Properties predicted by machine learning for materials that may not exist.

formula & space group & system & theory & remark & result \\
\hline
NaPrP$_2$S$_6$ & P2$_1$/c, no. 14 & - & ML-HSE06 & 4f levels left out & predicted bandgap 3.72 eV \\
Ge(110) (Fd-3m) deposited on WSe$_2$(0001) (P6$_3$/mmc) & - & - & ML-r2SCAN+rVV10 with HSE06 band edges & - & valence band offset ΔE$_v$ (positive if lower in WSe$_2$) 0.54 eV \\
Ag(110)/1L-WS$_2$ junction & - & - & ML-r2SCAN+rVV10 & - & energy per unit area to separate the interface into unrelaxed slabs 0.70 J m⁻² \\
HfV2Rh2PtAl3 & Amm2 & - & ML-r2SCAN & - & compression modulus 171 GPa \\
Y$_2$HfAsSe$_2$N & Cmc2$_1$, no. 36 & - & ML-HSE06 & - & electronic dielectric constant 9.3 \\
Pt & Fm-3m, no. 225 & dilute solid solution of manganese & ML-r2SCAN & - & solution energy relative to the elemental solute -2.15 eV \\
Fr$_2$CrS$_2$ & Ibam, no. 72 & - & ML-r2SCAN+rVV10 & - & predicted bandgap 0.87 eV \\
CoSi$_2$(111)/1L-antimonene junction & - & - & ML-r2SCAN+rVV10 & - & energy per unit area to separate the interface into unrelaxed slabs 0.79 J m⁻² \\
Bi$_2$IrO$_7$ & Pc, no. 7 & - & ML-r2SCAN+rVV10 & - & predicted bandgap 0.00 eV \\
Rb$_{17}$Fe$_5$O$_{16}$ & Cm, no. 8 & - & ML-r2SCAN+U+rVV10 & - & m$_h$* 26.3 m0 \\
NiB/InGaAs$_2$(001) stack & - & - & ML-r2SCAN & - & interfacial energy per unit area (γ$_{int}$) 0.99 J m⁻² \\
BaRa6SrS4O4 & Cm & - & ML-r2SCAN & - & electronic dielectric constant 4.31 \\
OsP$_2$(001) (Pnnm) deposited on GaAs(110) (F-43m) & - & - & ML-r2SCAN+rVV10 with HSE06 band edges & - & valence band offset ΔE$_v$ (positive if lower in GaAs) -0.16 eV \\
AgCeS$_4$O$_{12}$ & C2/c, no. 15 & - & ML-HSE06 & - & electronic dielectric constant 2.68 \\
TiSnO$_3$ & P2$_1$/m, no. 11 & Pt$_{\mathrm{Sn}}$ center & ML-HSE06 & further charges may be stable & charge-state transition level (+/0) referenced to the VBM 0.74 eV \\
Rb$_2$WS$_4$ (001) & Pnma, no. 62 & from the bulk band edges & ML-r2SCAN+rVV10 & - & ionisation energy 5.21 eV \\
W$_3$BC & Cmcm, no. 63 & - & ML-r2SCAN & - & predicted bandgap 0.00 eV \\
CsTi2OTe2 & P4/mmm & (001) surface & ML-r2SCAN+rVV10 & - & electron work function 1.34 eV \\
junction between InGaAs (In content 31.25%) and Al$_{0.5}$Ga$_{0.5}$As$_{0.75}$Sb$_{0.25}$ (substrate: InP(001)) & - & - & ML-HSE06 + spin-orbit coupling & this method failed a lab check & valence band offset ΔE$_v$ (positive if lower in Al$_{0.5}$Ga$_{0.5}$As$_{0.75}$Sb$_{0.25}$) 0.01 eV \\
La$_2$AuO$_4$ (001) & I4/mmm, no. 139 & - & ML-r2SCAN & - & electron work function 5.70 eV \\
amorphous SiO$_2$/HfO$_2$ gate stack with 75% Ba–25% Rb oxide dipole layer & - & - & ML-r2SCAN & a learned potential made the glass; this method failed a lab check; the HfO2 is largely crystalline & V$_t$ shift -1.555 V \\
BaLiCo$_2$Si$_2$N$_5$ & P4/mmm, no. 123 & Va$_{\mathrm{N}}$[0] center, N-rich regime & ML-r2SCAN & - & formation energy E$_f$ 2.77 eV \\
Ga$_2$Ti$_2$O$_7$ (001) & P2$_1$/c, no. 14 & - & an ML model of the study of adsorption in HSE06+D4 (starting from r2SCAN's structures) & - & ΔE$_{ads}$ of Cl (HSE06-D4) 0.85 eV \\
junction between In$_{0.125}$Ga$_{0.875}$As$_{0.4375}$Sb$_{0.5625}$ and CdSSe (Se content 18.75%) (substrate: In$_{0.5}$Ga$_{0.5}$As(001)) & - & - & ML-HSE06 + spin-orbit coupling & this method failed a lab check & conduction band offset ΔE$_c$ (positive if lower in In$_{0.125}$Ga$_{0.875}$As$_{0.4375}$Sb$_{0.5625}$) -0.43 eV \\
amorphous SiO$_2$/HfO$_2$ gate stack with 50% Nb–50% Ra oxide dipole layer & - & - & ML-r2SCAN & a learned potential made the glass; this method failed a lab check; the HfO2 is largely crystalline & V$_t$ shift -0.772 V \\
amorphous SiO$_2$/HfO$_2$ gate stack with 75% Nb–25% Li oxide dipole layer & - & - & ML-r2SCAN & a learned potential made the glass; this method failed a lab check; the HfO2 is largely crystalline & V$_t$ shift -0.434 V \\
Ir & Fm-3m, no. 225 & dilute solid solution of gallium & ML-r2SCAN & - & solution energy relative to the elemental solute -0.46 eV \\
melt-quenched amorphous Si$_{0.61}$Al$_{0.39}$O$_{1.119}$N$_{0.457}$ & - & - & ML-HSE06 & a learned potential made the glass & predicted band gap (tail states included) 4.63 eV \\
ScSbSe3 & R-3 & - & ML-r2SCAN+rVV10 & - & compression modulus 38.5 GPa \\
Ca$_3$Ge$_2$As$_4$ & P2$_1$/c, no. 14 & Si$_{\mathrm{As}}$ center & ML-HSE06 & further charges may be stable & charge-state transition level (0/−) referenced to the VBM 0.26 eV \\
NbO(PO$_4$) & P4$_1$2$_1$2, no. 92 & - & ML-G0W0 with spin-orbit coupling & - & predicted bandgap 5.15 eV \\
TiAl(101) on CdF2(111) (fluorite structure) & - & - & ML-r2SCAN+rVV10 with HSE06 band edges & - & n-type Schottky barrier height 0.10 eV \\